Surrogate-model predictions

Compound & Theory & W_sep [J/m^2] \\
\hline
HfMo2(111) covered by YIr2(111) & ML-predicted r²SCAN+rVV10 & 6.2 \\